Ba2ScAlSe5 in Cmc21, #36, at T = 300 K by ML-r²SCAN+rVV10 → lattice contribution to thermal conductivity in the isotopically pure limit 2.0 W/mK
Ba6V3Bi2Se15 in P-1, #2 by ML-r²SCAN → average LTC at 300 K excluding isotope scattering, from r2SCAN Boltzmann transport calculations 0.6 W/mK
Rb8MnGe4Te11 in P-1 by ML-r²SCAN → average LTC at 300 K excluding isotope scattering, from r2SCAN Boltzmann transport calculations 0.29 W/mK
Al3Ag3TeSe3S2 in Cc, #9 by ML-r²SCAN → average LTC at 300 K excluding isotope scattering, from r2SCAN Boltzmann transport calculations 0.6 W/mK